Crystal, Symmetry, System, Theory, Remark, Result
Au2RuGeTe2Se2, No. 5, "Se(Te) center, defect formation energy minimized over growth conditions", ML-r²SCAN+rVV10 with HSE06 band edges, further charges may be stable, defect formation energy E^f for a mid-gap Fermi level 0.01 eV
Al5As3S3, No. 25, "Vac(Al) center, defect formation energy minimized over growth conditions", ML-r²SCAN with HSE06 band edges, further charges may be stable, defect formation energy E^f for a mid-gap Fermi level 2.93 eV
AlTe2, No. 58, "I(Te) center, defect formation energy minimized over growth conditions", ML-r²SCAN with HSE06 band edges, further charges may be stable, defect formation energy E^f for a mid-gap Fermi level 1.37 eV
MgHg2Te3, No. 44, interstitial vanadium atom, "an ML model of the study of a defect (r²SCAN+rVV10, against HSE06's band edges)", further charges may be stable, mid-gap defect formation energy in the most favourable chemical-potential limit 1.52 eV
ScBiTe3, Pnma, "interstitial Sc, in the growth that favours it most", ML-r²SCAN+rVV10 with HSE06 band edges, further charges may be stable, defect formation energy E^f for a mid-gap Fermi level 1.86 eV
AlTaO4, No. 12, H(i) center, "an ML model of the study of a defect (r²SCAN, against HSE06's band edges)", further charges may be stable, mid-gap defect formation energy in the most favourable chemical-potential limit 0.45 eV
Zn4Te3Se, P-43m, interstitial Cu, "an ML model of the study of a defect (r²SCAN+rVV10, against HSE06's band edges)", further charges may be stable, mid-gap defect formation energy in the most favourable chemical-potential limit 1.34 eV
MgZn4S5, No. 156, "Mn(Zn) center, defect formation energy minimized over growth conditions", ML-r²SCAN with HSE06 band edges, further charges may be stable, defect formation energy E^f for a mid-gap Fermi level -0.09 eV
CuAl5Se8, No. 5, Ba(i) center, "an ML model of the study of a defect (r²SCAN+rVV10, against HSE06's band edges)", further charges may be stable, mid-gap defect formation energy in the most favourable chemical-potential limit 3.85 eV
LaBiCu2O2Se2, No. 99, "Ir(Cu) center, defect formation energy minimized over growth conditions", ML-r²SCAN with HSE06 band edges, further charges may be stable, defect formation energy E^f for a mid-gap Fermi level 2.60 eV
Bi3InO6, No. 148, "Bi(In) center, defect formation energy minimized over growth conditions", ML-r²SCAN with HSE06 band edges, further charges may be stable, defect formation energy E^f for a mid-gap Fermi level 0.20 eV
HoGaPO, No. 194, H(i) center, "an ML model of the study of a defect (r²SCAN, against HSE06's band edges)", further charges may be stable, mid-gap defect formation energy in the most favourable chemical-potential limit 1.01 eV